# Machine-learning estimates for known or invented materials

ML-r2SCAN run on CaRu4Sn6 (I-42m) finished: maximum plasma energy ħω_p = 1.29 eV
ML-r2SCAN run on K₂MgGa (Cmcm, orthorhombic) finished: maximum plasma energy ħω_p = 3.27 eV
ML-r2SCAN+rVV10 run on Ge₄GaTe₂S (P2/m, monoclinic) finished: maximum plasma energy ħω_p = 4.01 eV
ML-r2SCAN run on SbYI₂Sn₄ (Amm2, orthorhombic) finished: maximum plasma energy ħω_p = 2.90 eV
ML-r2SCAN run on Hf6MnRh5 (Cmmm) finished: maximum plasma energy ħω_p = 5.35 eV
ML-r2SCAN run on Ce₃Mg₂Sc₉Sb₄Se₆ (Amm2, orthorhombic) finished: maximum plasma energy ħω_p = 2.60 eV
ML-r2SCAN run on SrYNbGa (P-1) finished: maximum plasma energy ħω_p = 2.65 eV
ML-r2SCAN run on La₁₀Si₆B (P-31m, trigonal) finished: maximum plasma energy ħω_p = 1.60 eV
ML-r2SCAN run on HgNi₂As₂ (I4/mmm, tetragonal) finished: maximum plasma energy ħω_p = 6.00 eV
ML-r2SCAN run on Ti₅LiC₅ (C2/m, monoclinic) finished: maximum plasma energy ħω_p = 3.56 eV
ML-r2SCAN run on Ni3SnSe4 (C2) finished: maximum plasma energy ħω_p = 0.92 eV
ML-r2SCAN run on MnVCr (Imma, orthorhombic) finished: maximum plasma energy ħω_p = 4.11 eV
ML-r2SCAN run on Mg₅Zn₆P (Cmmm, orthorhombic) finished: maximum plasma energy ħω_p = 6.62 eV
ML-r2SCAN run on NbNi2Rh (Pmmn) finished: maximum plasma energy ħω_p = 2.83 eV
ML-r2SCAN run on Ti₆Rh₅Ga (Immm, orthorhombic) finished: maximum plasma energy ħω_p = 3.63 eV
ML-r2SCAN run on Ba₃Sn₄Ge₂ (P-3m1, trigonal) finished: maximum plasma energy ħω_p = 1.44 eV